BaB12H12 in P31c; ML-DFT-r2SCAN; longitudinal d_max 5.0 pC/N
K₂S₃ in No. 109; ML-r²SCAN+rVV10 and r²SCAN; longitudinal d_max 7.2 pC/N
AgTlSiS₄ in No. 31; ML-r²SCAN+rVV10 and r²SCAN; longitudinal d_max 12.5 pC/N
ordered Mg₀.₅Hg₀.₅As₂ in No. 22; ML-DFT-r2SCAN; longitudinal d_max 2.4 pC/N
Sr₃ZnZr₄O₁₂ in No. 6; ML-DFT-r2SCAN; longitudinal d_max 3.4 pC/N
Li₃UN₃ in No. 107; ML-DFT-r2SCAN; longitudinal d_max 6.8 pC/N
Li2GaAlSe4 in I-4; ML-DFT-r2SCAN; longitudinal d_max 2.7 pC/N
LaSbTe₃ in No. 160; ML-r²SCAN+rVV10 and r²SCAN; longitudinal d_max 41.3 pC/N
CuZnAs₂O₇ in No. 5; ML-r²SCAN and HSE06; longitudinal d_max 10.2 pC/N
Sr₂C₁₁O₂₄ in No. 1; ML-DFT-r2SCAN; longitudinal d_max 7.8 pC/N
Bi₂TeSe₂ in No. 160; ML-r²SCAN+rVV10 and r²SCAN; longitudinal d_max 14.9 pC/N
Cd3MgTe4 in I-42m; ML-r²SCAN+rVV10 and r²SCAN; longitudinal d_max 3.3 pC/N
Zr₆In₃SiAgS₅ in No. 82; ML-r²SCAN+rVV10 and r²SCAN; longitudinal d_max 4.7 pC/N
ordered Mg₀.₇₅Cd₀.₂₅S in No. 215; ML-r²SCAN+rVV10 and r²SCAN; longitudinal d_max 6.2 pC/N
TlAlP₂ in No. 115; ML-DFT-r2SCAN; longitudinal d_max 1.0 pC/N
Cs6VPO8 in I-42m; ML-DFT-r2SCAN; longitudinal d_max 6.6 pC/N
AlMoO₄ in No. 109; ML-r²SCAN+U and HSE06; longitudinal d_max 2.8 pC/N
ordered Mg₀.₅Cd₀.₂₅Zn₀.₂₅Se in No. 121; ML-r²SCAN+rVV10 and r²SCAN; longitudinal d_max 4.3 pC/N
Cs₂ThF₆ in No. 189; ML-DFT-r2SCAN; longitudinal d_max 6.6 pC/N
ordered CdTe₀.₅Se₀.₅ in No. 122; ML-r²SCAN+rVV10 and r²SCAN; longitudinal d_max 3.8 pC/N
Th3P4-type Th₃As₄; ML-r²SCAN+rVV10 and r²SCAN; longitudinal d_max 3.9 pC/N
TaNiOsAl in F-43m; ML-DFT-r2SCAN; longitudinal d_max 3.0 pC/N
WO₂(SO₃) in No. 9; ML-DFT-r2SCAN; longitudinal d_max 22.8 pC/N
Ga₄SrO₇ in No. 31; ML-DFT-r2SCAN; longitudinal d_max 29.0 pC/N